ML-r²SCAN+rVV10 predicts that Sc3SnTe2 (Immm) has a vib. free energy (600 K) of -177 meV per atom.

ML-r²SCAN+rVV10 predicts that Ag2MnSnTe2Se2 (C2, No. 5) has a vib. free energy (600 K) of -234 meV per atom.

ML-r2SCAN gives Be6Cr3Ge4B10Mo2 (P2_1/m, No. 11) a vib. free energy (600 K) of 2 meV per atom.

ML-r2SCAN predicts that Sr3MnO3 (Cmcm) has a vib. free energy (600 K) of -119 meV per atom.

ML-r2SCAN predicts that Sr3MnP3 (Cmcm, No. 63) has a vib. free energy (600 K) of -160 meV per atom.

ML-r2SCAN gives Ni4In2N (I4/mmm, No. 139) a vib. free energy (600 K) of -139 meV per atom.

ML-r²SCAN+U gives NbMo2O8 (Cm, No. 8) a vib. free energy (600 K) of -49 meV per atom.

ML-r2SCAN gives CaTaAsO6 (Pna21) a vib. free energy (600 K) of -27 meV per atom.

ML-r2SCAN predicts that TiO(TeO3) (Pnma, No. 62) has a vib. free energy (600 K) of -47 meV per atom.

ML-r2SCAN predicts that SrO2 (P6_3/mmc, No. 194) has a vib. free energy (600 K) of -92 meV per atom.

ML-r²SCAN+rVV10 predicts that KSn2Br5 (I4/mcm, No. 140) has a vib. free energy (600 K) of -267 meV per atom.

ML-r²SCAN+rVV10 gives In4Te3S3 (Cc, No. 9) a vib. free energy (600 K) of -201 meV per atom.

ML-r2SCAN gives K2SeO4 (Fddd) a vib. free energy (600 K) of -100 meV per atom.

ML-r²SCAN+U gives CaFeTi(NbO4)3 (Pmmm, No. 47) a vib. free energy (600 K) of -43 meV per atom.

ML-r2SCAN predicts that Sr2Ca2B6SeO12 (P4/mmm, No. 123) has a vib. free energy (600 K) of 6 meV per atom.

ML-r2SCAN gives CaAg3Te4Au2 (Immm, No. 71) a vib. free energy (600 K) of -273 meV per atom.